Within ML-r2SCAN+rVV10 with HSE06 band edges, the Sn(100)/GaTe monolayer junction (remark: this method failed a lab check) is found to have an electron barrier height of 0.64 eV.
Within ML-r2SCAN+rVV10 with HSE06 band edges, the TiN(100)/ZrS3 monolayer junction (remark: this method failed a lab check) is found to have an electron barrier height of 0.15 eV.
Within ML-r2SCAN+rVV10 with HSE06 band edges, the Cu3Au(111)/ZrNCl monolayer junction (remark: this method failed a lab check) is found to have an electron barrier height of 0.23 eV.
Within ML-r2SCAN+rVV10 with HSE06 band edges, the NbN(100)/MoSi2N4 monolayer junction (remark: this method failed a lab check) is found to have an electron barrier height of -0.15 eV.
Within ML-r2SCAN+rVV10 with HSE06 band edges, the Ga(010)/PdSe2 monolayer junction (remark: this method failed a lab check) is found to have an electron barrier height of 0.93 eV.
monolayer Sb2Te3 on Ta(110) was studied in ML-r2SCAN+rVV10 with HSE06 band edges (remark: this method failed a lab check), where its electron barrier height equals -0.10 eV.
Within ML-r2SCAN+rVV10 with HSE06 band edges, the Au(110)/HfSe2 monolayer junction (remark: this method failed a lab check) is found to have an electron barrier height of 0.23 eV.
Within ML-r2SCAN+rVV10 with HSE06 band edges, monolayer ZrNCl on TaSe2 (remark: this method failed a lab check) is found to have an electron barrier height of 0.99 eV.